tetragonal Au2 Ge2 Sc1 [I4/mmm] | ML-r²SCAN | interband part of Im ε(ω) at a photon energy of 0.75 eV: 35.2
Ag3Sn2 [P-3m1] | ML-r²SCAN | reflectivity at 650 nm: 76.8 %
orthorhombic Al1 Cr1 V1 [Cmmm] | ML-r²SCAN | magnetization: 0.009 T
orthorhombic Hf2 Ni1 Pt4 Y1 [Cmcm] | ML-r²SCAN | density ρ: 15.1 g/cm³
cubic Co1 Ni6 Pt1 [Pm-3] | ML-r²SCAN | transport spin polarisation: 53 %
Eu3Al2P4 [C2/c] | ML-r²SCAN | plasma frequency along the direction where it is lowest: 0.27 eV
tetragonal Ag5 F13 Hf2 [I41/a] | ML-r²SCAN | DFT+SOC formation energy: -2.69 eV atom⁻¹
rhombohedral As1 O24 P6 Ta3 [R3] | ML-r²SCAN | sub-bandgap reflectance: 0.081
tetragonal Li1 S2 [I-42d] | ML-r²SCAN | vibrational Helmholtz energy A_vib at 50 K: 44.7 meV/atom
orthorhombic Ir1 Nb6 W5 [Immm] | ML-r²SCAN | elastic tensor component C33: 403 GPa
tetragonal Ir7 Si1 [P-4m2] | ML-r²SCAN | absolute value of the spin polarization at EF: 3.3 %
monoclinic Ag2 Cd1 Se1 Si1 Te3 [Cm] | ML-r2SCAN + SOC | conduction-band spin splitting: 8.3 meV
tetragonal Cs1 P3 Sr4 [P4/mmm] | ML-r²SCAN | gap to the next-higher conduction band: 0.31 eV
tetragonal Na1 P3 Sr4 [P4/mmm] | ML-r²SCAN | Poisson's ratio ν: 0.240
triclinic Al2 O7 Si1 Sr2 [P-1], at 300 K | ML-r²SCAN | κ-weighted median phonon relaxation time: 11.5 ps
La2Pt3Ca4Si2 [I4/mmm] | ML-r²SCAN | Poisson's ratio ν: 0.337
monoclinic Ge3 In1 Rh4 Sr2 [C2] | ML-r²SCAN | B/G: 2.64
orthorhombic F25 Fe1 K7 Ni7 [Pnma], at 300 K | ML-r2SCAN+U | median phonon MFP for thermal transport: 10.4 nm
hexagonal Al1 Pb1 Pt6 [P63mc] | ML-r²SCAN | real part ε1 of the complex permittivity for 633 nm light: 6.4
tetragonal Mg1 S4 Si1 Zn1 [I-4] | ML-r2SCAN+rVV10 and r2SCAN | hole effective mass including the polaron correction: 2.18 mₑ
tetragonal Ag1 Au1 Sc2 [P4mm] | ML-r²SCAN | plasmonic figure of merit −ε′/ε″ at 633 nm: 0.10
cubic Cu3 Lu3 Sb4 [I-43d] | ML-r²SCAN | vibrational Helmholtz energy A_vib at 1000 K: -468 meV/atom
SrCoF5 [Immm] | ML-r2SCAN+U shifted to the HSE06 gap | n at 589 nm: 1.52
orthorhombic Ge14 Hf2 Pt1 Re1 Zn10 [Imm2] | ML-r²SCAN | real part ε1 of the complex permittivity for 633 nm light: 4.7
rhombohedral Lu6 O12 Se1 [R-3] | ML-r2SCAN shifted to the HSE06 gap | n at 589 nm: 2.03
ThV2Al20 [Fd-3m] | ML-r²SCAN | modulus of elasticity in tension: 168 GPa
rhombohedral Al1 F6 Sc1 [R-3] | ML-r²SCAN | gap to the next-higher conduction band: 0.02 eV
rhombohedral As2 In3 Se6 [R3m] | ML-rev-vdW-DF2 | cell volume per atom: 26.4 Å^3/atom
Sr2Cd(SeO3)3 [P-1] | ML-r2SCAN+U | B/G: 2.11
hexagonal Ag3 As1 Ca1 Rh6 [P-6m2] | ML-r²SCAN | interband part of Im ε(ω) at a photon energy of 5 eV: 5.61
tetragonal S5 Sc1 Y4 [I4/mmm] | ML-r²SCAN | plasma frequency along the direction where it is lowest: 5.49 eV
monoclinic Co1 In1 [C2/m] | ML-r²SCAN | vibrational Helmholtz energy A_vib at 100 K: 21.8 meV/atom